ML-r2SCAN+rVV10 predicts that Rb2SnGeBr6 (space group R3) has an ε(0) of 13.5.

ML-r2SCANh gives LiRuO$_3$ (space group Pccn) an ε(0) of 52.0.

ML-r2SCAN gives Na$_3$(SeO$_4$)F (space group P-43m) an ε(0) of 5.09.

ML-B3LYP gives MgHgS$_2$ (space group Pna2$_1$) an ε(0) of 10.4.

ML-r2SCAN and r2SCAN+rVV10 predicts that Fr$_2$RbGdCl$_6$ (space group P-1) has an ε(0) of 7.2.

ML-r2SCAN+U, with HSE06's ε∞ predicts that CsMo$_3$O$_8$ (space group P-3m1) has an ε(0) of 8.1.

ML-r2SCAN+U and HSE06 predicts that MnHfO$_3$ (space group Pbcn) has an ε(0) of 20.9.

ML-r2SCAN and r2SCAN+rVV10 gives Mg4O3S (space group Immm) an ε(0) of 11.9.

ML-r2SCAN+U and HSE06 gives Zn$_5$Fe$_2$O$_8$ (space group R3) an ε(0) of 9.4.

ML-r2SCAN and r2SCAN+rVV10 gives MgCd$_7$Se$_8$ (space group F-43m) an ε(0) of 9.3.

ML-r2SCAN predicts that post-perovskite calcium stannate has an ε(0) of 13.0.

ML-r2SCAN+rVV10 and HSE06 gives CuC2O2N2H10Br2 (space group P-1) an ε(0) of 5.11.

ML-r2SCAN, with HSE06's ε∞ predicts that SrInBiO$_9$ (space group Cc) has an ε(0) of 10.1.

ML-r2SCAN predicts that Y$_2$LiCuO$_4$ (space group P-6m2) has an ε(0) of 11.8.

ML-r2SCAN gives Y$_2$SeF$_4$ (space group R-3m) an ε(0) of 14.8.

ML-r2SCAN+U and HSE06 predicts that CoSbO$_4$ (space group I4$_1$md) has an ε(0) of 15.8.

ML-r2SCAN and HSE06 predicts that Ag$_2$CuF$_4$ (space group Cmce) has an ε(0) of 9.0.

ML-r2SCAN gives CoAl$_3$O$_6$ (space group R-3) an ε(0) of 9.9.

ML-r2SCAN+U, with HSE06's ε∞ predicts that SrNiSi$_2$O$_6$ (space group C2/c) has an ε(0) of 8.0.

ML-r2SCAN, with PBEsol+U's ε∞ gives BeB$_2$S$_4$ (space group Pc) an ε(0) of 7.8.

ML-r2SCAN and r2SCAN+rVV10 predicts that Ba3Ca4Y2Te10 (space group P2/m) has an ε(0) of 12.4.

ML-r2SCAN and r2SCAN+rVV10 predicts that CsPt$_2$Se$_3$ (space group R-3m) has an ε(0) of 10.5.

ML-r2SCAN gives Tl$_2$CaSe$_2$ (space group R-3m) an ε(0) of 18.9.

ML-r2SCAN gives Ag2HfF6 (space group P21/c) an ε(0) of 7.8.

ML-r2SCAN+U and HSE06 gives calcium zirconate (CaZrO$_3$) (space group R3c) an ε(0) of 21.5.

ML-PBE0 gives La3ScO6 (space group R-3) an ε(0) of 17.3.

ML-r2SCAN predicts that Li2ZrTeO6 (space group R3) has an ε(0) of 18.5.

ML-r2SCAN predicts that RuNbO5 (space group Cc) has an ε(0) of 49.8.

ML-r2SCAN and r2SCAN+rVV10 gives Fr$_6$Ge$_5$Te$_6$Se$_2$S$_5$ (space group P1) an ε(0) of 7.8.

ML-r2SCAN gives Cd$_2$PdF$_6$ (space group Cmce) an ε(0) of 7.0.

ML-r2SCAN and r2SCAN+rVV10 predicts that Tm$_3$Ga$_2$N$_3$O$_{14}$ (space group Pcca) has an ε(0) of 9.9.

ML-r2SCAN gives Cs$_4$CaMg$_3$F$_{12}$ (space group R-3m) an ε(0) of 7.0.